Surrogate-model predictions

At the ML-HSE06 hybrid DFT level, interstitial Co next to interstitial F in monoclinic HfO2 (space group P21/c) (remark: shallow levels aren't counted) shows a (0/−) acceptor level below the conduction band of 1.37 eV. At the estimated HSE06 hybrid DFT level, the B_{Zr}–Nb_{Zr} complex in m-ZrO2 shows a binding energy for B_{Zr}′′ + Nb_{Zr}′ ⇌ (B_{Zr}–Nb_{Zr})′′′ (energy cost of separating the pair) of -0.01 eV. At the ML-estimated HSE06 hybrid DFT level, the Al_{C}–As_{Si} complex in 4H-SiC (remark: shallow levels aren't counted) shows a (+/0) donor level above the valence band of 0.91 eV. At the ML-predicted HSE06 hybrid DFT level, Be on Si's site next to interstitial Cu in α-quartz SiO2 (space group P3221) (remark: shallow levels aren't counted) shows a (0/−) acceptor level above the valence band of 2.74 eV. According to ML-predicted HSE06 hybrid DFT, the C_{Al}–C_{Al} complex in theta-Al2O3 has a binding energy for Fermi level in the middle of the gap (energy cost of separating the pair) of 0.83 eV. At the ML-estimated HSE06 hybrid DFT level, interstitial Cl next to interstitial H in wurtzite GaN (space group P63mc) (remark: shallow levels aren't counted) shows a (+/0) donor level above the valence band of 1.83 eV. According to ML-estimated HSE06 hybrid DFT, Nb on Al's site next to Sc on Al's site in wurtzite AlN (space group P63mc) has a binding energy for Nb_{Al}^• + Sc_{Al}^× ⇌ (Nb_{Al}–Sc_{Al})^• (energy cost of separating the pair) of 0.21 eV.